Rough figures, taken from calculations and perturbed at random

Within approximate HSE06, Sr at a Hf site in polar orthorhombic HfO2 is found to have a 0/-2 ionization level above the VBM of 0.91 eV.

Within approximate HSE06, one Cu atom in an interstitial position in the first coordination shell of Hf occupying one Si site in α-quartz SiO2 is found to have a E(+2/+1) − E_VBM of 1.75 eV.